Predictions of a model fitted to DFT for materials that may not exist.

[ML-r2SCAN+rVV10] Sb(0001)/Pt2Si(100) (remark: this method failed a lab check): interfacial work of separation = 1.32 J/m^2
[ML-r2SCAN+rVV10] Ba(110)/LiGaO2(010) (remark: this method failed a lab check): interfacial work of separation = 1.56 J/m^2
[ML-r2SCAN+rVV10] Sr(111)/β-silicon nitride-type Si3N4(10−10) (remark: this method failed a lab check): interfacial work of separation = 2.42 J/m^2
[ML-r2SCAN+rVV10] TiN(001)/LiYF4(112) (remark: this method failed a lab check): interfacial work of separation = 0.65 J/m^2
[ML-r2SCAN+rVV10] Bi(0001)/WO2(111) (remark: this method failed a lab check): interfacial work of separation = 0.63 J/m^2
[ML-r2SCAN+rVV10] Ni(001) on Co-ended CoSi(111) (FeSi structure) (remark: this method failed a lab check): interfacial work of separation = 4.22 J/m^2
[ML-r2SCAN+rVV10] Os(0001)/Mo-terminated SrMoO3(001) (remark: this method failed a lab check): interfacial work of separation = 2.94 J/m^2
[ML-r2SCAN+rVV10] CoAl(110) on BaWO4(001) (scheelite structure) (remark: this method failed a lab check): interfacial work of separation = 0.68 J/m^2
[ML-r2SCAN+rVV10] Co(0001) on SrF2(110) (fluorite structure) (remark: this method failed a lab check): interfacial work of separation = 0.50 J/m^2
[ML-r2SCAN+rVV10] Rh(001)/B-terminated Ta2B(001) (remark: this method failed a lab check): interfacial work of separation = 5.72 J/m^2
[ML-r2SCAN+rVV10] Sr(111)/B-terminated MgB2(10−14) (remark: this method failed a lab check): interfacial work of separation = 1.74 J/m^2
[ML-r2SCAN+rVV10] Ga(010)/WO3(−101) (remark: this method failed a lab check): interfacial work of separation = 0.75 J/m^2
[ML-r2SCAN+rVV10] Mo(110)/Ni2B(112) (remark: this method failed a lab check): interfacial work of separation = 4.84 J/m^2
[ML-r2SCAN+rVV10] Pd(111)/HfGeO4(001) (remark: this method failed a lab check): interfacial work of separation = 1.07 J/m^2
[ML-r2SCAN+rVV10] Ag(001)/SrO-terminated SrTiO3(001) (remark: this method failed a lab check): interfacial work of separation = 0.68 J/m^2
[ML-r2SCAN+rVV10] Nb(110)/TiB(210) (remark: this method failed a lab check): interfacial work of separation = 4.45 J/m^2